Surrogate-model predictions

Formula; Space group; System; Functional; Remark; Trap level E_t − E_v (1+/1−) [eV]
HfO2; Pca21; Ca on Hf's site next to interstitial K; ML-predicted HSE06; shallow levels aren't counted; 1.03